Properties predicted by machine learning for materials that may not exist (not first-principles results):

Calculations on the (10-10) surface of hexagonal niobium vanadium germanide (Nb2V3Ge) (P63/mmc) with ML-r²SCAN yield a WF of 4.32 eV.

Calculations on the (10-11) surface of rhombohedral MgScTi4Al2 intermetallic (R-3m) with ML-r²SCAN yield a specific surface energy of 1.72 J m⁻².

With ML-r²SCAN, we obtain for a neutral S vacancy in Mn3VS8 (P63mc) (S-rich) a defect formation enthalpy ΔHf of 0.87 eV.

Calculations on Ti3Sn/a-Al2O3 with ML-r²SCAN (remark: a learned potential made the glass; this method failed a lab check) yield an effective work function of 3.86 eV.

With ML-r²SCAN, we obtain for tetragonal calcium lanthanum silicide (Ca3LaSi4) (P4/mmm) an enthalpy of formation of -0.55 eV atom⁻¹.

Calculations on vanadium replacing Ti in tetragonal TiO2 (titanium dioxide) (P42/mnm) with ML-HSE (remark: further charges may be stable) yield a (0/+1) level relative to the valence band maximum of 1.41 eV.

Calculations on Co replacing Ge in monoclinic GeS2 (germanium disulfide) (P21/c) with ML-r2SCAN+rVV10 with HSE06 band edges (remark: further charges may be stable) yield a (0/+1) level relative to the valence band maximum of 0.53 eV.

With ML-r²SCAN, we obtain for hexagonal GeCa (P63/mmc) a compression modulus of 47.3 GPa.